Predictions of a model fitted to DFT for real and hypothetical materials (not first-principles results):

We ran ML-r²SCAN+rVV10 on amorphous S60Pb40 oxide (remark: a learned potential made the glass) and found that its density is 5.12 g/cm³.
When glassy (Zr₀.₆₂Si₀.₂₆Ti₀.₁₂)O₂ is calculated with ML-r²SCAN+rVV10 (remark: a learned potential made the glass), the density is 4.45 g/cm³.